Values estimated by a neural network for real and hypothetical materials (not first-principles results):

compound; space group; system; method; remark; result
triclinic Cu3MoO6; P-1; O monovacancy, in the growth that favours it most; ML-r²SCAN with HSE06 band edges; further charges may be stable; formation energy with Fermi level in mid gap 0.73 eV
Hf0.87Sc0.13OxNy glass (N/(N+O) = 0.5); -; -; ML-r²SCAN+rVV10; a learned potential made the glass; formation energy -2.71 eV/atom
rhombohedral yttrium carbodiimide; R-3c; substitutional Mn on the Y site; ML-HSE06; further charges may be stable; transition level above valence band (+1/0) 0.87 eV
tetragonal U2AlC2(112); I4/mmm; -; ML-r²SCAN+rVV10; -; work function 3.09 eV
BL NbTiTe2; -; -; ML-r²SCAN+rVV10; this method failed a lab check; work of separation 0.428 J/m²
Al0.625Ga0.375As/GaSb on AlAs(001); -; -; ML-HSE06 with spin–orbit coupling; this method failed a lab check; electron barrier from the first layer into the second -0.09 eV
hexagonal vanadium phosphide (10-10) covered by orthorhombic lanthanum lutetium oxide (100); -; -; ML-r²SCAN+rVV10; this method failed a lab check; work of separation 1.51 J/m²
tetragonal ordered Hg0.5Zn0.5Te(102); I-42d; from the bulk band edges; ML-r²SCAN+rVV10; -; ionization potential 5.19 eV
TiN(001) on CaWO4(112) (scheelite structure); -; -; ML-r²SCAN+rVV10 with HSE06 band edges; -; electron barrier 0.61 eV
monoclinic Mn3Cr9Fe2Mo4; Cm; -; ML-r2SCAN; -; plasma frequency 2.10 eV
amorphous Si61B33Sr6 oxynitride with 40% N; -; -; ML-r²SCAN+rVV10; a learned potential made the glass; Young's modulus 97 GPa
Zn16GaGe15N32; P1; -; ML-r2SCAN; -; formation energy -0.29 eV/atom
La2O3-ZrO2-GeO2 glass (28.1 mol% ZrO2 and 15.6 mol% GeO2, balance La2O3); -; -; ML-r²SCAN+rVV10; a learned potential made the glass; Young's modulus 87 GPa
CoGa15Si16O48; P31m; Ga vacancy; ML-DD-RSH-CAM; further charges may be stable; transition level above valence band (+1/0) 1.21 eV
tetragonal LaIrSb; I4_1md; -; ML-r²SCAN, quasi-harmonic to first order; -; mean linear thermal expansion at 300 K by r2SCAN 8.8 10⁻⁶/K
monoclinic Rb2PaF7(10-1); C2/c; from the bulk band edges; ML-HSE06; -; ionization potential 9.39 eV
monoclinic Zr2Ni17; C2/m; -; ML-r2SCAN; -; formation energy -0.15 eV/atom
Ga15Se6Te79 glass; -; -; ML-HSE06; a learned potential made the glass; estimated gap without tail states 1.23 eV
orthorhombic InFeGe2Te(112); Imma; -; ML-r²SCAN+rVV10; -; work function 4.48 eV
monoclinic silver bismuth tungstate; C2/m; substitutional N on the O site; an ML model of the study of a defect (r²SCAN, against HSE06's band edges, with one trapped carrier's self-interaction removed); further charges may be stable; defect's formation energy in mid-gap, under the growth that favours it 3.34 eV
monoclinic CuMg2InIr4O16(100); P2/c; -; an ML model of the study of adsorption in HSE06 (starting from r²SCAN's structures); -; adsorption energy of CO by HSE06 -0.87 eV
amorphous Al48Co37Hf15 oxide; -; -; ML-r²SCAN+rVV10; a learned potential made the glass; formation energy -2.86 eV/atom
IrRh/a-HfO2 gate stack, with 7 interfacial O atoms per nm²; -; -; ML-r2SCAN; a learned potential made the glass; unrelaxed work of separation 1.87 J/m²
ScPt–cadmium telluride (001) interface; -; -; ML-r²SCAN with HSE06 band edges; this method failed a lab check; electron barrier 0.27 eV